Predictions of a model fitted to DFT for possibly hypothetical materials (not calculations)

[ML-r2SCAN+rVV10] C9H8BrNO2 [P-1]: hole mass = 7 m₀
[ML-r2SCAN] LiTlRuF6 [No. 149]: electron effective mass m* = 37 m₀
[an ML model of a dielectric-dependent hybrid + SOC] K0.5Ag0.5NbO3/AgTaO3 heterojunction, strained to KTaO3 (001) (remark: this method failed a lab check): Ec(AgTaO3) - Ec(K0.5Ag0.5NbO3) = 0.7 eV
[ML-r2SCAN] IrPt3Ge4(010) surface [No. 11]: work function = 4.9 eV
[ML-HSE06 + SOC] Al0.125Ga0.875As0.75Sb0.25/Al0.25Ga0.75P on GaAs0.625Sb0.375(001) (remark: this method failed a lab check): Ec(Al0.25Ga0.75P) - Ec(Al0.125Ga0.875As0.75Sb0.25) = -0.1 eV
[ML-r2SCAN with HSE06 band edges] Pt3In/InP(100) (remark: this method failed a lab check): ΦBn = 0.4 eV
[ML-r2SCAN+rVV10] P42/mnm TaO2(100) covered by P63/mmc Tm(10-11) (remark: this method failed a lab check): work of separation W_sep = 3.1 J/m²
[ML-r2SCAN] largely disordered Tl3Ta/amorphous Al2O3 gate stack (remark: a learned potential made the glass): work of separation W_sep without relaxation = 0.7 J/m²
[an ML model of a dielectric-dependent hybrid + SOC] BiScO3/Ba0.5Ca0.5HfO3 heterojunction, strained to BiAl0.5Lu0.5O3 (001) (remark: this method failed a lab check): Ec(Ba0.5Ca0.5HfO3) - Ec(BiScO3) = 1.1 eV
[ML-r2SCAN+rVV10] CuZn(110)/ML SnO: ideal work of separation (unrelaxed) = 0.9 J/m²
[ML-r2SCAN] molybdenum (Mo), isolated Ir impurity: solution energy E_sol (elemental solute reference) = 0.3 eV
[ML-PBEsol] CrCu7 [Fm-3m]: intrinsic resistivity at 300 K = 10 μΩ cm